tetragonal Pt1 Sc4 Sr2 Zn3 in P4̄m2, tetragonal was studied in ML-DFT (r2SCAN), where its cohesive energy with SOC equals 3.34 eV/atom.
triclinic B2 Lu1 O6 Y1 in P1̄, triclinic was studied in ML-DFT (r2SCAN), where its cohesive energy with SOC equals 7.09 eV/atom.
tetragonal Co2 Ni1 Pt4 Sn3 in P4̄m2, tetragonal was studied in ML-DFT (r2SCAN), where its cohesive energy with SOC equals 4.54 eV/atom.
Within ML-r²SCAN+rVV10, triclinic Ag2 In1 La1 Te4 in P1̄, triclinic is found to have a cohesive energy with SOC of 3.45 eV/atom.